Learned estimates of DFT results for possibly hypothetical materials (not first-principles results):

Q: What does ML-r²SCAN give for orthorhombic LiAlC₂N₄(001) surface in Pbcn?
A: The meta-GGA (r2SCAN) adsorption energy for *H is 1.07 eV.

Task: estimate the ML-RPBE result for the (0001) surface of ThSc2Co9 in R-3m.
Answer: RPBE ΔE_ads(*H) -0.48 eV

Task: estimate the ML-r²SCAN result for the (101) surface of Ta4Nb3WSi16 in P222.
Answer: meta-GGA (r2SCAN) adsorption energy for *S -1.87 eV

Q: What does an ML model of the study of adsorption in HSE06+D4 (starting from r2SCAN's structures) give for the (101) surface of CuPSe3 in P42/mnm?
A: The adsorption energy of sulfur from HSE06 with the D4 dispersion correction is 0.71 eV.

Q: What does ML-RPBE give for monoclinic WLa₂O₆(210) surface in P2/c?
A: The RPBE ΔE_ads(*N) is 2.14 eV.

Task: estimate the ML-RPBE result for rhombohedral Pt₉Sc₇Ca₃(0001) surface in R3m.
Answer: ΔE_CO* (RPBE) -0.92 eV

Task: estimate the ML-RPBE result for monoclinic Hf₃TaN₅(310) surface in Cm.
Answer: RPBE ΔE_ads(*H) -0.38 eV

Q: What does an ML model of the study of adsorption in HSE06+D4 (starting from r2SCAN+rVV10's structures) give for monoclinic Ti₂Se₃(100) surface in C2/m?
A: The adsorption energy E_ads of CO calculated using HSE06 with the D4 dispersion correction is -0.65 eV.

Task: estimate the ML-RPBE result for cubic SnAlNi(111) surface in F4̄3m.
Answer: RPBE ΔE_ads(*H) -0.34 eV

Task: estimate the ML model of the study of adsorption in HSE06+D4 (starting from r2SCAN's structures) result for trigonal Ga₂Pt₂Mg(011̄1) surface in P3̄m1.
Answer: adsorption energy of hydrogen from HSE06 with the D4 dispersion correction -0.34 eV

Task: estimate the ML-RPBE result for tetragonal AuCuTe₂(001) surface in I4̄2d.
Answer: ΔE_CO* (RPBE) -0.21 eV

Task: estimate the ML model of the study of adsorption in HSE06+D4 (starting from r2SCAN's structures) result for orthorhombic CrSc₃C₃(001) surface in Cmcm.
Answer: adsorption energy of chlorine from HSE06 with the D4 dispersion correction -2.75 eV